All results below come from a machine-learned surrogate that estimates what the named method would give; none is a calculation or measurement. Some random noise has been added.

The work of separation after relaxation for the Cu(001)/W5Si3-type W5Si3(101) interface with 3/4 ML of C (remark: this method has passed no lab check, and failed one on pairs that react), according to ML-estimated r2SCAN+rVV10, is about 2.6 J/m2.
The work of separation (relaxed, with the impurity staying on whichever surface gives the lower energy) obtained with ML-estimated r2SCAN for Al-ended 211 MAX-type Ti2AlC(0001) covered first with 1.2e15 O atoms per square centimetre and then with TiN(001) (remark: not checked against measurements) is 0.48 J/m².
Going by ML-estimated HSE06, the pair binding energy (neutral charge states, negative if unbound) for one Hf atom in an interstitial position adjacent to a single Si atom replacing Ga in zinc-blende GaAs should be about 0.15 eV.
Q: What is the ML-estimated r2SCAN bulk-to-interface transfer energy (dopant energy at the best interface site minus that in the semiconductor) for a single P atom replacing Si at the interface of Si(110) with an overlayer of Be (remark: an idealized interface)? A: -1.30 eV.
Within ML-estimated r2SCAN, the segregation energy per atom (most stable interface position minus a position inside the semiconductor) for interstitial B at the interface of Si(110) with an overlayer of Nb3Pt (relaxed from COD 1538015) (remark: an idealized interface) comes to about -4.6 eV.
The trapping energy (energy released when the neutral cluster binds one more neutral interstitial) that ML-estimated HSE06 assigns to a monovacancy with three Al substituted in its first shell in silicon after capturing the Pd_i defect is 2.6 eV.
At the ML-estimated HSE06 level, the defect-pair binding energy for one Re atom in place of a host Si atom and an extra O atom between lattice sites on neighbouring sites in SiC (F-43m) (remark: all defects neutral) is about 1.12 eV.
Going by ML-estimated r2SCAN, the bulk-to-interface segregation energy for the Cr/SiGe(001) interface with a single Zn interstitial (remark: an idealized interface) should be -2.09 eV.
Going by ML-estimated HSE06, the pair stabilization energy (energy saved by combining two neutral defects into a neutral complex) for interstitial B next to the Na interstitial in θ-Al2O3 should be 1.0 eV.
Note on the In(101)/TaN(110) (rock salt structure) boundary decorated with Zr at 11.9 atoms per nm² (remark: not checked against measurements): work of separation (relaxed, with the impurity staying on whichever surface gives the lower energy) with ML-estimated r2SCAN is 2.6 J/m².
When Ga at a site normally held by Si at the junction of HfN and Si(110) (remark: an idealized interface) is treated with ML-estimated r2SCAN, the solute segregation energy (energy with the dopant at its preferred interface site less that with it in the semiconductor) is -0.6 eV.
In the ML-estimated r2SCAN description of an interface holding S at 8.3 atoms per nm² between Pb(001) and Y2SiO5(001) (X2 oxyorthosilicate structure) (remark: not checked against measurements), the work of separation (relaxed separated slabs minus the joined interface, per unit area, with the impurity on its preferred side) is 0.3 J/m2.
Method: ML-estimated r2SCAN; property: interfacial work of separation (both surfaces relaxed, impurity retained by the one that binds it more strongly); structure: the interface between Bi(0001) and Mo-ended cubic perovskite-type SrMoO3(001) containing Cl impurities at 1.0e15 cm⁻² (remark: not checked against measurements); value: 0.8 J/m2.
Question: For a defect pair in germanium with a substitutional vanadium atom next to the Ba-on-Ge substitution, what is the defect binding energy (pair and separate parts all uncharged, positive means bound) in ML-estimated HSE06? Answer: 2.4 eV.
Note on a single Zn atom replacing Si and a single Te atom replacing N on neighbouring sites in β-Si3N4: neutral-pair binding energy with ML-estimated HSE06 is 5.9 eV.
